Formula  Functional  Remark  Estimated Tauc gap [eV]
amorphous W10Te72S18  ML-r2SCAN with HSE06's shift  a learned potential made the glass; this method failed a lab check  0.6
amorphous (HfO2)0.775(Al2O3)0.124(MgO)0.101  ML-r2SCAN with HSE06's shift  a learned potential made the glass; this method failed a lab check  5.6